AlC4FPa4Sc2 (P63/mmc, No. 194) by ML-DFT-r2SCAN => predicted energy band gap 0.00 eV
a-Ti–Si–Y–Ta–O (12.5 at.% Ti, 8.8 at.% Si, 7.4 at.% Y, 5.1 at.% Ta and 66.3 at.% O) by ML-DFT-HSE06 (remark: a learned potential made the glass) => predicted E_g including tail states 4.46 eV
GaOP2Sn2 (Immm, No. 71) by ML-DFT-r2SCAN => resistivity ρ at 300 K 29.2 μΩ·cm
amorphous Al69Ta19Fe12 oxide by ML-DFT-r2SCAN (remark: a learned potential made the glass) => total dielectric constant (electronic + ionic) 11.2
β-Al0.25In0.5Ga1.25O3/β-(Al0.75Ga0.25)2O3 heterojunction on a (001) β-Ga2O3 substrate by an ML model of a dielectric-dependent hybrid with spin–orbit coupling (remark: this method failed a lab check) => E_v(β-Al0.25In0.5Ga1.25O3) - E_v(β-Al1.5Ga0.5O3) 0.48 eV
MgGa2O4(001) with a CoAl(110) overlayer by ML-r2SCAN+rVV10 (remark: this method failed a lab check) => work of interfacial separation per unit area 0.93 J/m²
CuAl on AlGaN2(000-1) by ML-r2SCAN with HSE06 band edges (remark: this method failed a lab check) => n-type SBH 1.84 eV
Hf3Te2 (hafnium telluride) (I4/mmm, No. 139), (107)-oriented surface by ML-r2SCAN+rVV10 => work function 3.92 eV